A fitted model's guesses for materials that may not exist (not calculations):

We ran ML-r2SCAN+rVV10 with HSE06 band edges on a film of rhombohedral lanthanum aluminate (11-20) on tantalum oxynitride (11-1) and found that its valence offset (film less substrate) is -1.4 eV.

We ran ML-r2SCAN meta-GGA on Cu3B7O13Br (space group F-43c) (remark: without LO-TO splitting) and found that its highest zone-center phonon is 1265 cm-1.